## TbPO4 (I41/amd), Cl on O's site
ML-DFT-HSE06 results
remark: further charges may be stable; 4f levels left out
donor level (+/0) above Ev: 4.8 eV

## BaMgZnP2 (Pnma, orthorhombic), P monovacancy
ML-DD-RSH-CAM results
remark: further charges may be stable
donor level (+/0) above Ev: 1.3 eV

## Li5AlTe4 (Pbca, orthorhombic), Ba substituting for Te
ML-r²SCAN with HSE06 band edges results
remark: further charges may be stable
donor level (+/0) above Ev: 2.0 eV

## Zn2GeAs4 (Pnma, orthorhombic), As monovacancy
ML-DFT-HSE06 results
remark: further charges may be stable
donor level (+/0) above Ev: 0.3 eV

## YLaO3 (Ibca, orthorhombic), O monovacancy
ML-r²SCAN with HSE06 band edges results
remark: further charges may be stable
donor level (+/0) above Ev: 4.2 eV

## CaZn2Sb2 (P-3m1, trigonal), Ca monovacancy
ML-r²SCAN with HSE06 band edges results
remark: further charges may be stable
donor level (+/0) above Ev: 0.0 eV

## NaInTeSe (Cc, monoclinic), Sn substituting for In
ML-r²SCAN+rVV10 with HSE06 band edges results
remark: further charges may be stable
donor level (+/0) above Ev: 1.5 eV

## Sr4RhTaO8 (Cmmm, orthorhombic), La substituting for Sr
ML-DD-RSH-CAM results
remark: further charges may be stable
donor level (+/0) above Ev: 3.9 eV

## Na14Ca2O9 (Immm, orthorhombic), Ca antisite on the Na site
ML-r²SCAN with HSE06 band edges results
remark: further charges may be stable
donor level (+/0) above Ev: 3.3 eV

## ordered W0.875Mo0.125Se2 (P-6m2, hexagonal), Fe substituting for W
ML-r²SCAN+rVV10 with HSE06 band edges results
remark: further charges may be stable
donor level (+/0) above Ev: 0.3 eV

## InSb2S4Cl (C2/m, monoclinic), Mn substituting for In
ML-r²SCAN+rVV10 with HSE06 band edges results
remark: further charges may be stable
donor level (+/0) above Ev: 0.6 eV

## ordered Ga0.5Al0.5Sb (R3m, rhombohedral), C substituting for Al
ML-DD-RSH-CAM results
remark: further charges may be stable
donor level (+/0) above Ev: 0.7 eV